ML-r2SCAN gives SrRh2B2 [Fddd] a room-temperature resistivity of 35.9 micro-ohm cm.

ML-r2SCAN predicts that TaBe2Cs3O6 [P-3m1, #164] has an electron effective mass m* of 0.70 m₀.

ML-r2SCAN gives a dilute solid solution of arsenic in Ir [Fm-3m, #225] a heat of solution with respect to the pure elemental solute of 1.61 eV.

ML-r2SCAN+rVV10 predicts that 2L-Mn(ClH)2 (remark: this method failed a lab check) has an interfacial work of separation of 0.221 J/m^2.

ML-r2SCAN gives V7Ta2La14Ca7Te31 [I-42d, #122] a room-temperature resistivity of 201 micro-ohm cm.

ML-r2SCAN gives the (210) face of NaCs2P3O6S3 [P2_13, #198] an ionization energy of 5.64 eV.

ML-r2SCAN+U+rVV10 predicts that FeLiCl4 [Pm-3m, #221] has a B_0 of 24.7 GPa.

ML-r2SCAN gives Al2TeS4 [I4/m, #87] an electron effective mass m* of 0.92 m₀.

ML-r2SCAN+rVV10 with HSE06 band edges predicts that TiAl(101) on Ta2O5(110) (B-type pentoxide structure) has an n-type Schottky barrier height of 0.75 eV.

ML-r2SCAN with HSE06 band edges predicts that the NiGa/AlN(10-10) interface (remark: this method failed a lab check) has an n-type Schottky barrier height of 2.82 eV.

ML-r2SCAN on a learned potential's paths gives Mo vacancy hopping in Mo2N [P-31m, #162] (path: the easiest) an E_mig of 2.32 eV.

ML-r2SCAN predicts that amorphous W63Li20Y17 oxide (remark: a learned potential made the glass) has a static k value of 11.0.

ML-r2SCAN predicts that Zr3YDy3LaC12 [I2_13, #199] has a modulus of rigidity (G) of 76 GPa.

ML-r2SCAN gives NdBaNaGe3O9 [P2_12_12_1, #19] a high-frequency relative permittivity of 3.14.

ML-r2SCAN with HSE06 band edges gives a Br substitutional on Te (Br_Te) in Be2TeS [I-42d, #122] (growth conditions most conducive to defect formation) (remark: further charges may be stable) a midgap formation energy of 0.67 eV.

ML-r2SCAN predicts that TbCuOS [P4/nmm] has an enthalpy of formation of -2.28 eV/atom.

ML-r2SCAN+rVV10 predicts that a Mo2N(001)/LaScO3(100) junction (remark: this method failed a lab check) has a separation work of 1.89 J/m^2.

ML-r2SCAN predicts that a-Si25P27N24H24 (at.%, 2.011 g/cm3) (remark: a learned potential made the glass) has a static k value of 7.40.

ML-r2SCAN gives largely disordered BaZr on amorphous Al2O3 (remark: a learned potential made the glass) an unrelaxed work of adhesion of 2.95 J/m^2.

ML-r2SCAN gives the (211) face of Sr2OCl2 [Ibam, #72] an ionization energy of 4.87 eV.

an ML model of a dielectric-dependent hybrid with spin–orbit coupling predicts that Sr0.5Pb0.5Hf0.75Sn0.25O3/KNb0.5Sb0.5O3 on KTaO3(001) (remark: this method failed a lab check) has an E_c(second layer) - E_c(first layer) of -0.63 eV.

ML-r2SCAN predicts that the (130) face of Ru2NiCa3O9 [C2/c, #15] (from the bulk band edges) has an ionization energy of 5.75 eV.

ML-r2SCAN+rVV10 predicts that amorphous Si69La31 oxynitride with 35% N (remark: a learned potential made the glass) has an energy of formation of -2.54 eV/atom.

an ML model of a dielectric-dependent hybrid with spin–orbit coupling predicts that the BiLuO3/La0.5Bi0.5In0.5Y0.5O3 interface, strained to KTa0.5Nb0.5O3 (001) (remark: this method failed a lab check) has an E_c(second layer) - E_c(first layer) of 0.38 eV.

ML-r2SCAN+rVV10, quasi-harmonic to first order gives Pd2Sc7TeSe [Imm2, #44] a mean linear thermal expansion coefficient at 300 K from r2SCAN of 12.0 10⁻⁶/K.

ML-HSE06+D3 gives CaB2C4 [Ama2, #40] an enthalpy of formation of -0.25 eV/atom.

ML-r2SCAN gives the LaOs2/Ga2AsSb(001) interface a specific interfacial energy of -1.11 J/m^2.

ML-r2SCAN+rVV10 predicts that a-(TiO2)0.607(SrO)0.346(Ta2O5)0.047 (remark: a learned potential made the glass) has an energy of formation of -3.36 eV/atom.

ML-r2SCAN with HSE06's shift gives amorphous Si98Zn2 oxynitride with 62% N (remark: a learned potential made the glass; this method failed a lab check) an estimated optical band gap (Tauc) of 4.85 eV.

ML-HSE06 predicts that FeK2GeO4 [C222_1, #20] has an estimated bandgap of 2.62 eV.

ML-r2SCAN+rVV10 gives one arsenic and one tellurium atom with their lattice sites swapped in Li6Te3As2Se3 [Amm2, #38] (charge: 0) an energy required to interchange two atoms on nearby lattice sites of 0.39 eV.

ML-HSE06 with spin–orbit coupling predicts that In0.1875Al0.1875Ga0.625As/In0.125Al0.875As0.625Sb0.375 on In0.0625Al0.9375P(001) (remark: this method failed a lab check) has an E_v(first layer) - E_v(second layer) of -0.28 eV.